{"formula": "Pm-3m ScPd3(100) on P42/mnm MgH2(100)", "xc": "ML-r2SCAN+rVV10", "remark": "this method failed a lab check", "interface separation energy [J m-2]": 1.93}
{"formula": "interface of InAs0.625Sb0.375 with In0.375Ga0.625P (substrate: In0.375Al0.625As(110))", "xc": "ML-HSE06+SOC", "remark": "this method failed a lab check", "barrier height for holes going from InAs0.625Sb0.375 to In0.375Ga0.625P [eV]": 1.06}
{"formula": "interface of In0.875Ga0.125As with In0.5625Al0.3125Ga0.125As0.75Sb0.25 (substrate: InSb(001))", "xc": "ML-HSE06+SOC", "remark": "this method failed a lab check", "barrier height for electrons going from In0.875Ga0.125As to In0.5625Al0.3125Ga0.125As0.75Sb0.25 [eV]": 0.44}
{"formula": "amorphous Sn72Ge24Ti4 oxide", "xc": "ML-r2SCAN+rVV10", "remark": "a learned potential made the glass", "formation energy E_f [eV atom⁻¹]": -1.76}
{"formula": "Ir7BeSi3", "sg": "R3m", "case": "(11-20) surface", "xc": "ML-PBEsol", "E_vac − EF [eV]": 5.12}
{"formula": "Ga1 Ge2 Mg2 P5", "sg": "#20", "case": "C(P) center", "xc": "ML-HSE06", "remark": "further charges may be stable", "(0/-) thermodynamic transition level above the valence band edge [eV]": 0.13}
{"formula": "Co2 Fe1 Rh1", "sg": "#123", "case": "V(Rh) (q = 0) center, Rh-rich", "xc": "ML-r2SCAN", "energy of formation [eV]": 1.86}
{"formula": "Ca1 Mg3 Te6 Zn2(10-14)", "sg": "#161", "case": "from the bulk band edges", "xc": "ML-HSE06", "ionization potential [eV]": 5.83}
{"formula": "a-Nb-Zn-Sn-Ge-O (cation ratio Nb:Zn:Sn:Ge = 44:23:20:13)", "xc": "ML-r2SCAN+rVV10", "remark": "a learned potential made the glass", "formation energy E_f [eV atom⁻¹]": -2.29}
{"formula": "ZnSb (zinc monoantimonide)", "sg": "#61", "case": "N(Sb) center, in the growth that favours it most", "xc": "ML-r2SCAN with HSE06 band edges", "remark": "further charges may be stable", "formation energy with the Fermi level at midgap [eV]": 2.76}
{"formula": "Si10 Sr11(103)", "sg": "#139", "xc": "ML-r2SCAN", "surface energy per unit area [J m-2]": 0.74}
{"formula": "Be1 Hg1 S2", "sg": "#33", "xc": "ML-r2SCAN+rVV10", "remark": "without LO-TO splitting", "highest phonon wavenumber at q = 0 (without LO–TO splitting) [1/cm]": 560}
{"formula": "As1 Se3 Y3", "sg": "#161", "xc": "ML-r2SCAN", "ΔHf [eV atom⁻¹]": -2.06}
{"formula": "Ca1 Fe1 Na3 O8 Ti2", "sg": "#13", "case": "at 300 K", "xc": "ML-r2SCAN+U", "phonon thermal conductivity of the isotopically pure crystal [W/m-K]": 3.7}
{"formula": "Ru3Sr/amorphous SiO2 interface", "xc": "ML-r2SCAN", "remark": "a learned potential made the glass", "work of adhesion Wad for rigid separation [J m-2]": 1.84}
{"formula": "Ba5CoMo4O15", "sg": "P1", "xc": "ML-r2SCAN+U", "estimated energy band gap [eV]": 0.83}